# A fitted model's guesses for materials that may not exist

ML-r²SCAN+rVV10 run on CuCoSe6 in P-1, neutral Se vacancy, Se-rich finished: formation enthalpy = 0.91 eV
ML-DFT (r2SCAN) run on hexagonal InLu3N2 in P6_3/mmc, neutral nitrogen-site vacancy, nitrogen-rich environment finished: formation enthalpy = 4.83 eV
ML-DFT (r2SCAN) run on Ti3Mn3Al5RuN9 in P4/nmm, neutral N vacancy, N-rich finished: formation enthalpy = 1.50 eV
ML-hybrid DFT (HSE06) run on trigonal BaPtAs2O8 in P-3, neutral oxygen-site vacancy, oxygen-rich environment finished: formation enthalpy = 1.93 eV
ML-DFT (r2SCAN) run on orthorhombic IrY4Se2S in Imma, neutral sulfur-site vacancy, sulfur-rich environment finished: formation enthalpy = 4.92 eV
ML-DFT (r2SCAN) run on monoclinic H34C20N8O3 in P2_1/c, neutral oxygen-site vacancy, oxygen-rich environment finished: formation enthalpy = 3.31 eV
ML-DFT (r2SCAN) run on hexagonal Pd3Zn2O8 in P6_3mc, neutral oxygen-site vacancy, oxygen-rich environment finished: formation enthalpy = 1.76 eV
ML-hybrid DFT (HSE06) run on monoclinic Cu2SiTe3 in Cc, neutral tellurium-site vacancy, tellurium-rich environment finished: formation enthalpy = 2.00 eV
ML-DFT (r2SCAN) run on rhombohedral Au15Pd2Sr2 in R-3m, neutral strontium-site vacancy, strontium-rich environment finished: formation enthalpy = 4.03 eV
ML-DFT (r2SCAN) run on orthorhombic Sr4KGeS4 in Pban, neutral sulfur-site vacancy, sulfur-rich environment finished: formation enthalpy = 5.08 eV
ML-r²SCAN+rVV10 run on cubic CdMgTeS in P2_13, neutral sulfur-site vacancy, sulfur-rich environment finished: formation enthalpy = 3.54 eV
ML-r²SCAN+U run on hexagonal Ni3Li4Ge3O12 in P6_3/m, neutral oxygen-site vacancy, oxygen-rich environment finished: formation enthalpy = 1.83 eV
ML-DFT (r2SCAN) run on trigonal Pd2RhRu4Li in P-3m1, neutral rhodium-site vacancy, rhodium-rich environment finished: formation enthalpy = 2.08 eV
ML-DFT (r2SCAN) run on TaCr2C2 in Cmcm, neutral C vacancy, C-rich finished: formation enthalpy = 1.20 eV
ML-DFT (r2SCAN) run on Mg2Co4SO7 in Fd-3m, neutral O vacancy, O-rich finished: formation enthalpy = 4.74 eV
ML-DFT (r2SCAN) run on kurgantaite (SrCaB5O9Cl·H2O), neutral oxygen-site vacancy, oxygen-rich environment finished: formation enthalpy = 4.86 eV
ML-DFT (r2SCAN) run on tetragonal Al3AgMn2 in P4/mmm, neutral aluminum-site vacancy, aluminum-rich environment finished: formation enthalpy = 1.37 eV
ML-DFT (r2SCAN) run on orthorhombic KLiMoO4·H2O in Pbca, neutral hydrogen-site vacancy, hydrogen-rich environment finished: formation enthalpy = 3.20 eV
ML-DFT (r2SCAN) run on V4Mn5Al in P4/mmm, neutral Al vacancy, Al-rich finished: formation enthalpy = 2.61 eV
ML-DFT (r2SCAN) run on orthorhombic Bi3S in Cmcm, neutral sulfur-site vacancy, sulfur-rich environment finished: formation enthalpy = 1.20 eV
ML-DFT (r2SCAN) run on tetragonal ZrHf6ThO16 in P-42m, neutral hafnium-site vacancy, hafnium-rich environment finished: formation enthalpy = 15.29 eV
ML-DFT (r2SCAN) run on monoclinic TaNa3O4 in P2/c, neutral oxygen-site vacancy, oxygen-rich environment finished: formation enthalpy = 6.54 eV
ML-DFT (r2SCAN) run on tetragonal Ba5GeN2 in I4/mmm, neutral nitrogen-site vacancy, nitrogen-rich environment finished: formation enthalpy = 1.17 eV
ML-r²SCAN+rVV10 run on trigonal ZnSe in P3_221, neutral selenium-site vacancy, selenium-rich environment finished: formation enthalpy = 3.26 eV
ML-DFT (r2SCAN) run on ScNbN2 in Pnma, neutral N vacancy, N-rich finished: formation enthalpy = 3.18 eV
ML-r²SCAN+rVV10 run on BeZn2Ag6Ge3S12 in P21, neutral S vacancy, S-rich finished: formation enthalpy = 1.60 eV
ML-r²SCAN+rVV10 run on tetragonal AlAgCs2I6 in I4/mmm, neutral silver-site vacancy, silver-rich environment finished: formation enthalpy = 0.57 eV
ML-r²SCAN+rVV10 run on monoclinic Sc31AuSe32S16 in C2/m, neutral selenium-site vacancy, selenium-rich environment finished: formation enthalpy = 0.67 eV
ML-DFT (r2SCAN) run on GdBaGa2 in Cmcm, neutral Ba vacancy, Ba-rich finished: formation enthalpy = 2.31 eV
ML-r²SCAN+U run on cubic UNi16Si7O32 in P-43m, neutral oxygen-site vacancy, oxygen-rich environment finished: formation enthalpy = 5.17 eV
ML-DFT (r2SCAN) run on tetragonal Pt2LaSb2 in P4/nmm, neutral antimony-site vacancy, antimony-rich environment finished: formation enthalpy = 1.07 eV
ML-DFT (r2SCAN) run on tetragonal LaBO3 in I4/mcm, neutral oxygen-site vacancy, oxygen-rich environment finished: formation enthalpy = 6.32 eV